Output of a DFT surrogate for real and hypothetical materials

ML-DFT-r2SCAN predicts that CaVPd2 (space group #115) has a net magnetization of 0.000 Bohr magnetons per atom.